{"compound": "Hf3Pt7W14", "space_group": "P-4m2", "method": "ML-DFT-r2SCAN", "rigidity modulus [GPa]": 131}
{"compound": "Fm-3m PbF2(111) on R-3m KErTe2(10-14)", "method": "ML-r2SCAN+rVV10 with HSE06 band edges", "remark": "4f levels left out", "band offset VBM(PbF2) − VBM(KErTe2) [eV]": -3.44}
{"compound": "SnCu3", "space_group": "P-6m2", "method": "ML-DFT-r2SCAN", "direction-averaged coefficient of linear thermal expansion (CLTE) at 300 K [ppm/°C]": 20.1}
{"compound": "Li2HgSnSe4", "space_group": "C2/m", "method": "ML-r2SCAN+rVV10", "rigidity modulus [GPa]": 14.3}
{"compound": "cubic Na (111) contact to orthorhombic Ag2SO4 (011)", "method": "ML-r2SCAN+rVV10 with HSE06 band edges", "remark": "this method failed a lab check", "n-SBH [eV]": 0.53}
{"compound": "I-42d AgInSe2(110) on P-3m1 SrMg2N2(10-11)", "method": "ML-r2SCAN+rVV10 with HSE06 band edges", "band offset VBM(AgInSe2) − VBM(SrMg2N2) [eV]": -0.21}
{"compound": "single-layer arsenene supported on TiSe2", "method": "ML-r2SCAN+rVV10", "work of separation without relaxation [J/m²]": 0.27}
{"compound": "CsFrSnO2S", "space_group": "C2/m", "method": "ML-r2SCAN+rVV10", "effective mass of holes [m_0]": 4.0}
{"compound": "SrPdBi3", "space_group": "Amm2", "method": "ML-r2SCAN+rVV10", "free-carrier plasma frequency [eV]": 3.98}
{"compound": "(100)-oriented Sr2CdN2 surface", "space_group": "I4/mmm", "method": "ML-DFT-r2SCAN", "surface energy γ [J/m²]": 0.63}
{"compound": "CsAlCr4Sn2P2Se17", "space_group": "P21/c", "method": "ML-HSE06+D3", "ΔHf [eV per atom]": -0.63}
{"compound": "Li13Cu3Mn2Si10HF10", "space_group": "P4mm", "method": "ML-DFT-r2SCAN", "estimated VBM–CBM gap [eV]": 0.00}
{"compound": "AuZn2AlSe4", "space_group": "I-42m", "system": "Au-site vacancy", "method": "ML-r2SCAN with HSE06 band edges", "remark": "further charges may be stable", "(−/0) level relative to the valence band maximum [eV]": 0.08}
{"compound": "RaBeSiO4", "space_group": "Cm", "method": "ML-r2SCAN+U and HSE06", "high-frequency dielectric constant": 2.86}
{"compound": "K2Pd3S4", "space_group": "Fmmm", "method": "ML-DFT-r2SCAN", "high-frequency dielectric constant": 6.40}
{"compound": "(010)-oriented CaSbO2At surface", "space_group": "Cmcm", "method": "ML-DFT-r2SCAN", "ionisation energy [eV]": 6.00}
{"compound": "amorphous Al59As32La9 oxynitride with 8% N", "method": "an ML model of a learned potential", "ρ_mass [g/cc]": 3.72}
{"compound": "non-crystalline TaLuOx (Ta:Lu = 72:28)", "method": "ML-r2SCAN with HSE06's shift", "remark": "a learned potential made the glass; this method failed a lab check", "estimated optical band gap (Tauc) [eV]": 4.78}
{"compound": "amorphous BeO0.61Hf0.26/InAs gate stack", "method": "ML-r2SCAN with hybrid band edges", "remark": "a learned potential made the glass; this method failed a lab check", "CBO (Be1O0.61Hf0.26 minus InAs) [eV]": 3.42}
{"compound": "amorphous Ge4Te11Se85", "method": "ML-r2SCAN+D3", "remark": "a learned potential made the glass", "estimated band gap (tail states excluded) [eV]": 1.45}
{"compound": "Ni2Ga2O5", "space_group": "P2221", "method": "ML-r2SCAN+U+rVV10", "rigidity modulus [GPa]": 89}
{"compound": "(11-20)-oriented MgNiO3 surface", "space_group": "R-3", "method": "ML-r2SCAN+rVV10", "ionisation energy [eV]": 6.73}
{"compound": "a-Nb–Ga–Al (40 at.% Nb, 31 at.% Ga and 29 at.% Al)", "method": "ML-r2SCAN+rVV10", "remark": "a learned potential made the glass", "Young's modulus E [GPa]": 141}
{"compound": "amorphous Ga34Ti31Al23Y12 oxide", "method": "ML-r2SCAN+rVV10", "remark": "a learned potential made the glass", "Young's modulus E [GPa]": 122}
{"compound": "single-layer WSi2N4 supported on Nb (110)", "method": "ML-r2SCAN+rVV10 with HSE06 band edges", "remark": "this method failed a lab check", "n-SBH [eV]": 0.53}
{"compound": "HgxMg1−xTe (x = 0.125)/CdxMg1−xTe (x = 0.1875) heterojunction, pseudomorphic on CdTe(001)", "method": "ML-HSE06 with spin–orbit coupling", "remark": "this method failed a lab check", "band offset VBM(Hg0.125Mg0.875Te) − VBM(Cd0.1875Mg0.8125Te) [eV]": 0.04}
{"compound": "Ni3CaTi4O12", "space_group": "Im-3", "method": "ML-DFT-r2SCAN", "CBM effective mass [m_0]": 0.96}
{"compound": "TiCrS3", "space_group": "P63/m", "method": "ML-r2SCAN+rVV10", "rigidity modulus [GPa]": 43.4}
{"compound": "β-Al1.25Ga0.75O3/β-Ga2O3 on β-Ga2O3(−201)", "method": "an ML model of a dielectric-dependent hybrid with spin–orbit coupling", "remark": "this method failed a lab check", "band offset CBM(β-Ga2O3) − CBM(β-Al1.25Ga0.75O3) [eV]": -1.04}
{"compound": "Rb2SbF5", "space_group": "Cmcm", "system": "F-site vacancy", "method": "ML-DFT-HSE06", "remark": "further charges may be stable", "(−/0) level relative to the valence band maximum [eV]": 4.65}
{"compound": "Rh (111) coating on Sn-terminated Zr2SnC (0001)", "method": "ML-r2SCAN+rVV10", "remark": "this method failed a lab check", "interfacial work of separation [J/m²]": 3.87}
{"compound": "orthorhombic BaTiO3 (010) grown on rhombohedral RbTmS2 (10-14)", "method": "ML-r2SCAN+rVV10", "remark": "this method failed a lab check", "interfacial work of separation [J/m²]": 0.83}